Values estimated by a neural network for real and hypothetical materials

PbO(100) [Pbcm]/NbRh$_{3}$(111) [Pm$\bar{3}$m] stack by ML-r²SCAN+rVV10 (remark: this method failed a lab check) => interface separation energy 1.4 J m⁻²